| compound | theory | remark | work of interfacial separation [J m⁻²] |
|---|---|---|---|
| tetragonal MnIr (110) on hexagonal CdS (112̄0) | ML-r2SCAN+rVV10 | this method failed a lab check | 1.90 |
| cubic Mg₃NF₃ (100) on cubic TmMg (110) | ML-r2SCAN+rVV10 | this method failed a lab check | 1.21 |
| MAX-phase Ti₂AlN (0001) on cubic ZrO₂ (110) | ML-r2SCAN+rVV10 | this method failed a lab check | 2.50 |
| zinc-blende BeTe (110) on tetragonal AlInP₂ (112) [zincblende (110)] | ML-r2SCAN+rVV10 | this method failed a lab check | 1.61 |
| Fd-3m YPt2(100) on C2/c ZrMo2O8(11-1) | ML-r2SCAN+rVV10 | this method failed a lab check | 2.77 |
| I4/mmm Bi2O2Se(112) on P63mc BeO(10-10) | ML-r2SCAN+rVV10 | this method failed a lab check | 0.64 |
| P63/mmc Nb2GaC(0001) on P6/mmm ScB2(0001) | ML-r2SCAN+rVV10 | this method failed a lab check | 6.81 |
| R3m NiS(11-20) on Pnma Sb2Se3(101) | ML-r2SCAN+rVV10 | this method failed a lab check | 0.43 |